# Output of a DFT surrogate

When monoclinic Fr<sub>2</sub>In<sub>2</sub>As<sub>2</sub>O (C2/m, #12) is calculated with ML-r2SCAN, the ε<sub>∞</sub> (r2SCAN) is 6.84.
When orthorhombic C<sub>2</sub>H<sub>8</sub>N<sub>2</sub>O<sub>3</sub>Pt (P2<sub>1</sub>2<sub>1</sub>2<sub>1</sub>, #19) is calculated with ML-r2SCAN, the optical dielectric constant is 3.06.
We ran ML-HSE06, on the structure from r²SCAN+U on orthorhombic Nd<sub>2</sub>WO<sub>6</sub> (P2<sub>1</sub>2<sub>1</sub>2<sub>1</sub>, #19) and found that its optical dielectric constant is 4.15.
When trigonal ZnMnPdF<sub>6</sub> (P-31c, #163) is calculated with ML-HSE06, the optical dielectric constant is 2.71.
We ran ML-HSE06 on rhombohedral LiAgRuO<sub>3</sub> (R3c, #161) and found that its optical dielectric constant is 8.1.
When monoclinic Ag<sub>2</sub>ClF·Li<sub>2</sub>O (P2<sub>1</sub>, #4) is calculated with ML-r²SCAN and r²SCAN+rVV10, the optical dielectric constant is 3.83.
When tetragonal Al<sub>2</sub>TeS<sub>2</sub> (I4<sub>1</sub>md, #109) is calculated with ML-HSE06, the optical dielectric constant is 5.04.
We ran ML-r²SCAN and r²SCAN+rVV10 on orthorhombic Rb<sub>2</sub>ZrSe<sub>3</sub> (Cmcm, #63) and found that its optical dielectric constant is 4.71.
We ran ML-HSE06 on monoclinic CaNi<sub>3</sub>Si<sub>4</sub>O<sub>12</sub> (C2, #5) and found that its optical dielectric constant is 3.10.
We ran ML-PBEsol+U on monoclinic Ba<sub>2</sub>V<sub>3</sub>O<sub>9</sub> (P2<sub>1</sub>, #4) and found that its optical dielectric constant is 4.15.
We ran ML-r2SCAN on hexagonal Mg<sub>2</sub>InSbTe<sub>2</sub> (P6<sub>3</sub>mc, #186) and found that its ε<sub>∞</sub> (r2SCAN) is 7.24.
When monoclinic Li<sub>11</sub>FeW<sub>7</sub>O<sub>28</sub> (Cm, #8) is calculated with ML-HSE06, the optical dielectric constant is 3.22.
We ran ML-HSE06 on rhombohedral Zn<sub>2</sub>AlCr<sub>3</sub>S<sub>8</sub> (R-3m, #166) and found that its optical dielectric constant is 7.00.
We ran ML-r²SCAN and r²SCAN+rVV10 on monoclinic Cs<sub>3</sub>Ce<sub>2</sub>BiTe<sub>6</sub> (C2/m, #12) and found that its optical dielectric constant is 5.94.
We ran ML-r²SCAN+U and HSE06 on hexagonal Mn<sub>3</sub>SnO<sub>8</sub> (P6<sub>3</sub>mc, #186) and found that its optical dielectric constant is 5.64.
We ran ML-r²SCAN and HSE06 on Fr9V2NiO3F15 (P-1) and found that its optical dielectric constant is 2.49.